Estimates from a network trained on simulations for known or invented materials

Calculations on a Rh3Ag gate on amorphous silica with ML-r²SCAN (remark: a learned potential made the glass) yield an unrelaxed W_sep of 0.40 J m⁻².
Calculations on Ga3Al on amorphous ZrO2 with ML-r²SCAN (remark: a learned potential made the glass) yield an unrelaxed W_sep of 1.42 J m⁻².
Calculations on a crystalline W3TcC4 gate on amorphous zirconia with ML-r²SCAN (remark: a learned potential made the glass) yield an unrelaxed W_sep of 1.73 J m⁻².
Calculations on crystalline Cu3VN4 on amorphous HfO2 with ML-r²SCAN (remark: a learned potential made the glass) yield an unrelaxed W_sep of 1.84 J m⁻².
Calculations on an Al3Hf gate on amorphous silica with ML-r²SCAN (remark: a learned potential made the glass) yield an unrelaxed W_sep of 0.83 J m⁻².
Calculations on Pt3Ba on amorphous SiO2 with ML-r²SCAN (remark: a learned potential made the glass) yield an unrelaxed W_sep of 1.09 J m⁻².
Calculations on a crystalline TaVN2 gate on amorphous hafnium silicate, with 7 interfacial O atoms per nm² with ML-r²SCAN (remark: a learned potential made the glass) yield an unrelaxed W_sep of 2.58 J m⁻².
Calculations on a crystalline MoVN2 gate on amorphous zirconia with ML-r²SCAN (remark: a learned potential made the glass) yield an unrelaxed W_sep of 2.07 J m⁻².